Properties predicted by machine learning for known or invented materials.

Calculations on the (La_B + B_La) defect complex in lanthanum borate (LaBO3) (C2/c, monoclinic) (charge: 0) with ML-DFT-r2SCAN yield a defect formation energy E_form of a closely spaced antisite pair of 5.92 eV.
Calculations on BaZn2O3 (Immm) (carriers: electrons) with ML-HSE06 with spin-orbit coupling where it matters, over all directions yield a CBM effective mass of 0.34 m₀.